# Machine-learning estimates for real and hypothetical materials (not simulated directly)

Li3V2CrGa4H2O13 (space group C2), (100) surface by ML-r2SCAN meta-GGA → valence band maximum below the vacuum level 4.09 eV
KCrAs2O7 (space group P-1), (1-10) surface by ML-r²SCAN+U → valence band maximum below the vacuum level 6.07 eV
LiV3O8(10-1) surface (space group P21/m) by ML-r²SCAN+U → valence band maximum below the vacuum level 8.22 eV
CaScCrO4(010) surface (space group P21/m) by ML-r2SCAN meta-GGA → valence band maximum below the vacuum level 3.89 eV
In2TeS2(01-15) surface (space group R-3m) by ML-r²SCAN+rVV10 → valence band maximum below the vacuum level 5.77 eV
SnH6S2Cl6(100) surface (space group P213) by ML-r²SCAN+rVV10 → valence band maximum below the vacuum level 7.52 eV
MgGeS3(010) surface (space group C2/m) by ML-r2SCAN meta-GGA → valence band maximum below the vacuum level 6.33 eV
Ba3FeTa2O9(20-21) surface (space group P-3m1) by ML-r2SCAN meta-GGA → valence band maximum below the vacuum level 2.73 eV